AlAs2Se6 [P4mm]
functional: ML-r2SCAN+rVV10
shear modulus G: 10.1 GPa

Rh3CoSi4 [P1], (-111) slab
functional: ML-r2SCAN meta-GGA
E_surf: 1.81 J m⁻²

Sr2MgPt4Si3 [P-4m2]
functional: ML-r2SCAN meta-GGA
ħω_p: 4.54 eV

BaTiSi2O7 [C2]
functional: ML-r2SCAN meta-GGA
remark: without LO-TO splitting
ω_max(Γ): 1022 cm^-1

a-SiO2/a-HfO2 (oxide layer: 75% Ba + 25% Be)
functional: ML-r2SCAN meta-GGA
remark: a learned potential made the glass; this method failed a lab check; the HfO2 is largely crystalline
gate threshold voltage shift: -1.161 V

film of NiGe (011) on rhombohedral Al2O3 (0001)
functional: ML-r2SCAN+rVV10 with HSE06 band edges
remark: this method failed a lab check
Schottky barrier Φn: 4.64 eV

Ni23OsSi8 [P4/mmm]
functional: ML-r2SCAN meta-GGA
estimated electronic band gap: 0.00 eV

KGeON [R3], at 300 kelvin
functional: ML-r2SCAN meta-GGA
κL (isotopically pure): 3.7 W m-1 K-1